Surrogate-model predictions

rhombohedral Ni₃S₂ (21-31) deposited on hexagonal WSe₂ (0001) was studied in ML-predicted r2SCAN+rVV10 (remark: this method failed a lab check: work of separation), where its interfacial work of separation equals 0.3 J/m^2.

orthorhombic ZrPtGe (001) deposited on tetragonal MnPd (001) was studied in ML-predicted r2SCAN+rVV10, where its interfacial work of separation equals 3.8 J/m^2.

cubic Li (110) deposited on cubic Pt (111) was studied in ML-predicted r2SCAN+rVV10, where its interfacial work of separation equals 3.5 J/m^2.

cubic SrMg (110) deposited on cubic ZrRu (110) was studied in ML-predicted r2SCAN+rVV10, where its interfacial work of separation equals 2.2 J/m^2.

Within ML-predicted r2SCAN+rVV10, cubic ScPd₃ (111) deposited on cubic Cu (100) is found to have an interfacial work of separation of 3.3 J/m^2.

Within ML-predicted r2SCAN+rVV10, cubic Al (111) deposited on tetragonal MoSi₂ (001) is found to have an interfacial work of separation of 2.2 J/m^2.

Within ML-predicted r2SCAN+rVV10, tetragonal Bi₂OS₂ (001) deposited on cubic NaBr (100) is found to have an interfacial work of separation of 0.3 J/m^2.

Within ML-predicted r2SCAN+rVV10, cubic Y₃Al₅O₁₂ (100) deposited on cubic SnF₃ (100) is found to have an interfacial work of separation of 1.1 J/m^2.